Estimates for ideal, clean interfaces

FeRh(100) deposited on TaO$_2$(110); ML-predicted r2SCAN+rVV10; work of interfacial separation: 2.55 J/m^2
Y$_2$BiO$_2$(001) deposited on trigonal Si$_3$N$_4$(10-10); ML-predicted r2SCAN+rVV10 (remark: this method failed a lab check: work of separation); work of interfacial separation: 3.02 J/m^2
Er$_2$O$_2$Se(01-11) deposited on CaCN$_2$(01-12); ML-predicted r2SCAN+rVV10; work of interfacial separation: 0.74 J/m^2
AuBr(001) deposited on AlInAs$_2$(001) [zincblende (100)]; ML-predicted r2SCAN+rVV10; work of interfacial separation: 0.35 J/m^2
Tl(0001) on ZrSi(111) (FeB structure); ML-predicted r2SCAN+rVV10 (remark: this method has passed no lab check, and failed one on pairs that react); work of separation (WoS): 1.38 J/m^2
Zr$_5$Al$_3$C(10-10) deposited on KI(110); ML-predicted r2SCAN+rVV10 (remark: this method failed a lab check: work of separation); work of interfacial separation: 0.46 J/m^2
Hf(0001) deposited on CeO$_2$(110) (fluorite type); ML-predicted r2SCAN+rVV10 (remark: this method failed a lab check: a work of adhesion's change between two substrates); work of separation (WoS): 3.29 J/m^2
Ti$_2$O(0001) deposited on PdTe(0001); ML-predicted r2SCAN+rVV10; work of interfacial separation: 3.88 J/m^2
Cu$_3$Sn(100) deposited on SbI$_3$(10-11); ML-predicted r2SCAN+rVV10 (remark: this method failed a lab check: work of separation); work of interfacial separation: 0.74 J/m^2
TaMoN(001) deposited on KInTe$_2$(211); ML-predicted r2SCAN+rVV10 (remark: this method failed a lab check: work of separation); work of interfacial separation: 0.8 J/m^2
YSi(111) deposited on Al(111); ML-predicted r2SCAN+rVV10; work of interfacial separation: 1.78 J/m^2
YPtSb(110) deposited on Ca$_3$AsN(100); ML-predicted r2SCAN+rVV10; work of interfacial separation: 1.45 J/m^2